La₃Rh₂Zn₂Si₄(103) surface (Immm) | an ML model of the study of adsorption in HSE06 (starting from r2SCAN's structures) | adsorption energy of O by HSE06: -1.74 eV
GdTm3Cu4Ge4 (P63/mmc), (10-10) surface | ML-RPBE | adsorption energy of H by RPBE: -0.76 eV
ZnSiAs₂(100) surface (I-42d) | an ML model of the study of adsorption in HSE06+D4 (starting from r2SCAN+rVV10's structures) | adsorption energy of S by HSE06+D4: -1.36 eV
Ga3Cu4Si4 (Immm), (114) surface | ML-RPBE | adsorption energy of H by RPBE: -0.08 eV